Machine-learning estimates, not calculations

## o-hafnia (space group Pca2<sub>1</sub>), pair made of S incorporated on the O sublattice and Y incorporated on the Hf sublattice
surrogate HSE06 results
remark: shallow levels aren't counted
transition level above valence band (+5/+3): 1.14 eV